Estimates for ideal, clean interfaces

magnesium(0001) on α-silicon nitride-type silicon nitride (10−10) by ML-estimated r²SCAN+rVV10 (remark: this method failed its lab check) => interface separation energy 2.2 J m-2
Pnma ZrGe(001) on R-3c Al2O3(11-23) by ML-estimated r²SCAN+rVV10 (remark: this method failed a lab check: work of separation) => work of separation per unit area 1.3 J m-2
niobium arsenide (001) [I4_1md]/indium nitride (10-10) [P6_3mc] interface by ML-estimated r²SCAN+rVV10 (remark: this method failed a lab check: work of separation) => work of separation per unit area 3.4 J m-2
PdCoO2(01-15) [R-3m]/yttrium monoselenide (100) [Fm-3m] interface by ML-estimated r²SCAN+rVV10 => work of separation per unit area 2.8 J m-2
iron platinum (001) [P4/mmm]/LiPd(10-10) [P-6m2] interface by ML-estimated r²SCAN+rVV10 => work of separation per unit area 3.8 J m-2
hafnium oxide (110) [Fm-3m]/strontium pyroniobate (010) [Cmc2_1] interface by ML-estimated r²SCAN+rVV10 => work of separation per unit area 1.2 J m-2
platinum(110) [Fm-3m]/lanthanum aluminate (01-12) [R-3c] interface by ML-estimated r²SCAN+rVV10 (remark: this method failed a lab check: work of separation) => work of separation per unit area 1.9 J m-2
ScRh3(100) [Pm-3m]/praseodymium aluminate (01-12) [R-3c] interface by ML-estimated r²SCAN+rVV10 (remark: this method failed a lab check: work of separation) => work of separation per unit area 2 J m-2
Pm-3m SrMg(110) on Fddd Sc2S3(001) by ML-estimated r²SCAN+rVV10 (remark: this method failed a lab check: work of separation) => work of separation per unit area 1.2 J m-2
YbHg(110) [Pm-3m]/Pd2Ge(10-10) [P-62m] interface by ML-estimated r²SCAN+rVV10 => work of separation per unit area 2.7 J m-2
rubidium sulfide (111) [Fm-3m]/ditellurium pentoxide (100) [P2_1] interface by ML-estimated r²SCAN+rVV10 => work of separation per unit area 0.7 J m-2
iron(II,III) oxide (110) [Fd-3m]/MgRh2O4(110) [Fd-3m] interface by ML-estimated r²SCAN+rVV10 (remark: this method failed a lab check: work of separation) => work of separation per unit area 2.7 J m-2